Please note that all values here are machine-learned estimates of the indicated method's results, not actual calculations or measurements. Some random noise has been added.

Applied to a Sc-for-In substitution next to a P vacancy in ZB InP, estimated HSE06 gives the binding energy (positive if they attract) (between neutral defects) as 0.6 eV.
The predicted binding energy (positive if they attract) (between neutral defects) for the Pt–Cl complex (Pt_i–Cl_i) in hexagonal lanthanum oxide (P-3m1, No. 164), using estimated HSE06, is 3.59 eV.
In this work, the binding energy (> 0 is attractive) for neutral defects for the Na_i-O_Se associate in 2H-tungsten diselenide at the estimated HSE06 level is 1.32 eV.
The estimated HSE06 value of the pair binding energy (isolated defects minus complex) for neutral pair from neutral constituents for W on Al's site next to interstitial F in rhombohedral LaAlO3 (R-3c) is about 2.28 eV.
What does estimated HSE06 give for the pair binding energy for neutral defects (positive means attraction) of ruthenium in an interstitial position adjacent to a vacant tungsten site (Ru_i–Va_W) in tungstenite (WS2) (P63/mmc, #194)? 4.4 eV.
In the estimated HSE06 description of C at the O position complexed with vanadium at an interstitial site in ceria (CeO2), the E_bind (positive = bound) for neutral defects is 3.16 eV.
Applied to the carbon–tellurium complex (C$_{i}$–Te$_{C}$) in 4H-silicon carbide, estimated HSE06 gives the pair binding energy (positive if bound) for neutral pair from neutral constituents as 1.6 eV.
Estimated HSE06 puts the pairing energy (neutral pair from neutral constituents, positive means attraction) for Ag on Ge's site next to N on O's site in rutile GeO2 (P42/mnm) at about 1.1 eV.
When C on Te's site next to Ni on Zn's site in ZnTe (F-43m) is treated with estimated HSE06, the Eb for neutral defects (> 0 is attractive) is about 1.4 eV.
